Surrogate-model predictions

## β-Ga2O3 (C2/m), interstitial Co next to interstitial O
ML-predicted HSE06 results
remark: shallow levels aren't counted
(+3/+2) thermodynamic transition level below the conduction band edge: 3.58 eV

## rutile SnO2, Ca–Na defect pair (Ca_Sn–Na_Sn)
ML-predicted HSE06 results
remark: shallow levels aren't counted
(-2/-3) thermodynamic transition level below the conduction band edge: 0.87 eV